Specification: ML-estimated band gap energy of NaGaS2, 2.3 eV